Estimates, from a fitted model

# ML-estimated energy gap [eV]; ML-estimated Debye temperature [K]; ML-estimated melting point [K]; ML-estimated shear modulus [GPa]
Ba₃GaS₃.₉₂Se₀.₀₈Br 3.52, 223, 1574, 21.4
Zn₀.₉₅Cd₀.₀₅Lu₂S₄ 2.69, 268, 1790, 30.7
BiScP₂O₈ 4.29, 437, 1486, 48.0
Ag₀.₂GeCu₀.₃Pb₁.₇₅S₄ 1.63, 199, 1008, 17.2
K3La(AsO4)2 5.37, 336, 1466, 26.5
Cs₂WO₃.₅₉Br₂.₄₁ 3.52, 126, 781, 6.9
AgAl₀.₇₇In₀.₂₃Te₂ 1.86, 177, 1076, 16.2
GaSmBa₃O₆ 4.38, 330, 1919, 47.5
KNbTe₀.₀₆Se₁.₉₄O₇ 3.90, 300, 1021, 23.4
monoclinic CuKSe₄ (P2₁/m) 1.26, 179, 734, 11.0
hexagonal Fe₃BaS₄ (P-62c) 0.44, 264, 1454, 22.3
CuGa₀.₉₈Sn₀.₀₂S₂ 2.41, 350, 1463, 36.4
InPS₃ 2.38, 212, 963, 15.2
Zn₂Ba₄Si₃SO₁₅ 5.90, 385, 1659, 36.8
Cr₂SrS₄ 1.42, 335, 1658, 36.8
BaZrS2.48Se0.52 1.66, 270, 1753, 33.0
Ag₆AsS₅Br 1.39, 168, 899, 12.3
SrH5BrO3 5.89, 311, 740, 16.5
AuKS₄ 1.98, 174, 752, 9.5
Ag₂BeGeSe₄ 2.00, 217, 1082, 19.6
AlGdBa₂S₅ 3.38, 263, 1696, 27.0
trigonal K₂Pt₀.₁Pd₀.₉C₂ (P-3m1) 2.38, 234, 1084, 15.0
AgH 2.02, 233, 696, 19.0
Li2ZnSiSe4 3.08, 261, 1119, 17.7